Q: What does ML-r2SCAN+rVV10 give for TiN(001) on Mo-ended MoC(0001) (remark: this method failed a lab check)?
A: The work of separation is 2.71 J/m².

Q: What does ML-r2SCAN give for Cs4Cr2Sb16O15 (R3m)?
A: The shear modulus is 10.1 GPa.

Q: What does ML-HSE06 give for cubic GaNiMgSc (F-43m)?
A: The estimated band gap is 0.00 eV.

Task: estimate the ML-r2SCAN result for monoclinic Ti3Bi2O9 (P21).
Answer: mean lattice thermal conductivity with one isotope of each element at 300 K by the Boltzmann equation in r2SCAN 1.77 W/(m K)

Task: estimate the ML-r2SCAN result for the (103) surface of Ta3WMo4 (P4/mmm).
Answer: work function 4.28 eV

Q: What does ML-r2SCAN give for tetragonal InTi7Sc4GeBC2 (P4/nmm)?
A: The plasma frequency is 2.04 eV.

Task: estimate the ML-r2SCAN result for orthorhombic MnSc12Sb7Te4 (Pmm2).
Answer: estimated band gap 0.00 eV

Task: estimate the ML-r2SCAN result for a (11-20)-oriented rhombohedral AuBiPbS3 surface (R3m).
Answer: ionization potential 5.19 eV

Task: estimate the ML-HSE06 result for trigonal IrPtBaO6 (P-31c).
Answer: estimated band gap 1.57 eV

Task: estimate the ML-r2SCAN with HSE06's shift result for a-W–Ba–O (20.4 at.% W, 9.2 at.% Ba and 70.4 at.% O) (remark: a learned potential made the glass; this method failed a lab check).
Answer: estimated Tauc gap 4.48 eV

Task: estimate the ML-r2SCAN result for the (101) surface of Li2LaIr3Cl13 (Pmm2).
Answer: adsorption energy of NH3 by r2SCAN -1.51 eV

Task: estimate the ML-GW (G₀W₀@r2SCAN) result for monoclinic Zn3BN3 (P21/c).
Answer: estimated band gap 2.42 eV

Q: What does ML-r2SCAN+rVV10 with HSE06 band edges give for monolayer MoS2 on Mo(100) (remark: this method failed a lab check)?
A: The electron barrier is 0.79 eV.

Task: estimate the ML-r2SCAN with HSE06 band edges result for Ge vacancy in TlAlGeSe3 (P21/m) (in the growth that favours it most) (remark: further charges may be stable).
Answer: formation energy with Fermi level in mid gap -0.50 eV

Task: estimate the ML-r2SCAN with HSE06 band edges result for a sodium-on-scandium antisite in rhombohedral NaScO2 (R-3m) (remark: further charges may be stable).
Answer: transition level above valence band (0/-1) 1.01 eV

Task: estimate the ML-HSE06 result for tetragonal AmMgBa2O6 (I4/mmm).
Answer: estimated band gap 2.24 eV

Q: What does ML-r2SCAN+rVV10 with HSE06 band edges give for the V2AlC(0001)/ZnAl2O4(110) interface (remark: this method failed a lab check)?
A: The electron barrier is 2.20 eV.

Q: What does ML-r2SCAN with HSE06 band edges give for SrVO3 on AlGaSb2(001) (remark: this method failed a lab check)?
A: The electron barrier is 0.74 eV.

Task: estimate the ML-optB86b-vdW result for rhombohedral Sn5S6 (R-3m).
Answer: estimated band gap 0.00 eV

Q: What does ML-r2SCAN give for dilute-limit Cr incorporation in hexagonal silver (Ag) (P63/mmc)?
A: The heat of solution from its element is 0.75 eV.

Q: What does ML-r2SCAN+rVV10 give for Sr(111) on NaCl(001) (rock salt structure) (remark: this method failed a lab check)?
A: The work of separation is 0.23 J/m².

Task: estimate the ML-HSE06 result for S at the Cl position (SCl) in monoclinic Bi2ClF5 (P21/m) (remark: further charges may be stable).
Answer: transition level above valence band (0/-1) 2.03 eV

Task: estimate the ML-r2SCAN result for dilute-limit Si incorporation in hexagonal chromium (Cr) (P63/mmc).
Answer: heat of solution from its element -0.77 eV

Q: What does ML-r2SCAN+rVV10 give for orthorhombic PoSc2TaS6 (F222)?
A: The energy of formation is -1.44 eV per atom.